Approximate values from a learned model for possibly hypothetical materials (not first-principles results):

Calculations on BaSrMnSe₃ (space group No. 62) with ML-r2SCAN+rVV10 yield an estimated least direct gap slope with log volume of 2.2 eV. Calculations on Cs₂ZnSn (space group No. 141) with ML-r2SCAN yield an estimated least direct gap slope with log volume of 0.5 eV. Calculations on Pd₃P₂S₈ (space group No. 164) with ML-r2SCAN+rVV10 yield an estimated least direct gap slope with log volume of 2.3 eV. Calculations on Ag8Cu8Al15ReS32 (space group P-4) with ML-r2SCAN yield an estimated least direct gap slope with log volume of -0.4 eV. Calculations on Rb₂ZnH₂S₃O₁₂ (space group No. 121) with ML-r2SCAN yield an estimated least direct gap slope with log volume of -3.5 eV. With ML-r2SCAN+rVV10, we obtain for Rb35SbTe21S2 (space group I4/m) an estimated least direct gap slope with log volume of -0.2 eV. With ML-r2SCAN+rVV10, we obtain for C₁₇H₂₂As₂Y₂ (space group No. 1) an estimated least direct gap slope with log volume of 0.9 eV. Calculations on Pb₃MgS₄ (space group No. 123) with ML-r2SCAN yield an estimated least direct gap slope with log volume of 2.8 eV. Calculations on Rb2VO(P2O7) (space group P4bm) with ML-r2SCAN+U yield an estimated least direct gap slope with log volume of -0.2 eV. With ML-r2SCAN+rVV10, we obtain for NaBiO₂ (space group No. 166) an estimated least direct gap slope with log volume of 0.0 eV. With ML-r2SCAN, we obtain for PdAuSbO6 (space group P-31c) an estimated least direct gap slope with log volume of -2.3 eV. With ML-r2SCAN+U, we obtain for RbCo₂As₃O₁₀ (space group No. 2) an estimated least direct gap slope with log volume of -0.1 eV. Calculations on Li₅Ni₂Cl₂O₂F₃ (space group No. 143) with ML-r2SCAN+U yield an estimated least direct gap slope with log volume of -0.5 eV. With ML-r2SCAN+U, we obtain for Hg₂Sr(AsO₄)₂ (space group No. 2) an estimated least direct gap slope with log volume of -0.7 eV. With ML-r2SCAN, we obtain for BaCa₃Hf₄O₁₂ (space group No. 8) an estimated least direct gap slope with log volume of -1.5 eV. With ML-r2SCAN, we obtain for NiVO₃ (space group No. 166) an estimated least direct gap slope with log volume of 0.9 eV.